The following values are all machine-learning estimates of the named functional's results, rather than calculations or measurements. Some random noise has been added.

Within the ML-DFT (r2SCAN) approximation, the interface segregation energy for an extra Li atom between lattice sites at the HfIr3 (relaxed from COD 1522740)/Si (111) interface (remark: an idealized interface) takes the value -0.9 eV.
If you need the bulk-to-interface transfer energy (dopant energy at the best interface site minus that in the semiconductor) for an extra Cr atom between lattice sites located at the Si (110)/TaB (relaxed from COD 2310099) boundary (remark: an idealized interface), ML-DFT (r2SCAN) gives -1.9 eV.
When IrO2 on Ge (001) with S at a site normally held by Ge at the interface (remark: an idealized interface) is treated with ML-DFT (r2SCAN), the interface segregation energy (referenced to the dopant inside the semiconductor, negative if the best interface site attracts it) is about -2.90 eV.
Density functional theory with ML-DFT (r2SCAN) puts the energy of segregation (dopant at the optimal interface site minus dopant in the semiconductor) for a substitutional Sb atom at the buried interface of ScSi-covered Ge (001) (remark: an idealized interface) at about -1.0 eV.
Checked the ML-DFT (r2SCAN) best-site segregation energy for the Ga_Si substitutional defect in the interfacial region of Nb3Sn/Si (110) (remark: an idealized interface) and got about -1.2 eV.
[ML-DFT (r2SCAN)] The minimum segregation energy (interface minus semiconductor interior, at the most favourable site) for Al substituting for Si placed at the K-on-Si (111) interface (remark: an idealized interface) is -0.7 eV.
For Ru at an interstitial site in the interfacial region of a-In0.9P0.1O1.6/Si (001) (remark: an idealized interface; a learned potential made the glass), ML-DFT (r2SCAN) gives the segregation energy (final minus initial energy as the dopant leaves the semiconductor interior for the best interface site) as about 0.0 eV.
ML-DFT (r2SCAN) predicts the segregation energy (minimum dopant energy over interface sites minus its energy within the semiconductor) for substitutional As on the Si site placed at the a-SiO2-on-SiGe3 (001) interface (remark: an idealized interface; a learned potential made the glass) to be about -0.49 eV.
Estimated segregation energy per dopant atom for interstitial Cu at the interface of PdCu3 (relaxed from COD 5910109) on SiGe (110) (remark: an idealized interface) (ML-DFT (r2SCAN)): -1.7 eV.
The segregation energy (minimum dopant energy over interface sites minus its energy within the semiconductor) that ML-DFT (r2SCAN) assigns to Ti2Cu3 on Si (001) with Al substituting for Si at the interface (remark: an idealized interface) is -1.2 eV.
Method: ML-DFT (r2SCAN); property: segregation energy (dopant energy at the best interface site minus that inside the semiconductor); structure: one In atom in place of a host Si atom at the Yb (fcc)/Si (111) interface (remark: an idealized interface); value: -0.9 eV.
The dopant segregation energy that ML-DFT (r2SCAN) assigns to the Hf3Ge2 (U3Si2 type)/Si (001) heterointerface hosting the Mg-on-Si substitution (remark: an idealized interface) is -3.3 eV.
The predicted segregation energy (energy change on moving the dopant from inside the semiconductor to its most stable interface site) for an interstitial Co atom in the interfacial region of VN/Si (111) (remark: an idealized interface), using ML-DFT (r2SCAN), is about -0.64 eV.
The segregation energy (dopant energy at the best interface site minus that inside the semiconductor) for the Ca/Si (111) interface with B on the Si sublattice (remark: an idealized interface), according to ML-DFT (r2SCAN), is -0.2 eV.
We report the ML-DFT (r2SCAN) best-site segregation energy for H at an interstitial site at the interface of Sc3Si5 on SiGe (001) (remark: an idealized interface) as about -1.30 eV.
